Machine-learning estimates

When Sr3AsN (100) [Pnma] covered by α-Al (110) is calculated with ML-r2SCAN+rVV10 with HSE06 band edges (remark: this method failed a lab check), the Schottky barrier height for electrons is 0.62 eV.
We ran ML-r2SCAN with HSE06 band edges on HfGa2 on Si(111), with segregated Be (remark: this method failed a lab check) and found that its Schottky barrier height for electrons is 0.41 eV.
When NiRu2Ba2F12 in P-1, #2 is calculated with ML-HSE06, the high-frequency dielectric constant is 2.66.
We ran ML-r²SCAN on a-Ge0.05P0.53Se0.38S0.04 (remark: a learned potential made the glass) and found that its ε(0) is 9.7.
When dilute-limit Ta incorporation in Sb in R-3m, #166 is calculated with ML-r2SCAN+rVV10, the solution enthalpy referenced to the pure solute element is 2.27 eV.
We ran ML-r2SCAN+U on V2MnBaLi2O8 in P-3, #147 and found that its E_form is -2.63 eV/atom.
When Pt8Pd2V in C2/m, #12 is calculated with ML-r²SCAN, the bulk elastic modulus is 249 GPa.
We ran ML-r²SCAN on AgHf3K2Ge6O12 in Imm2, #44 and found that its shear modulus is 33.6 GPa.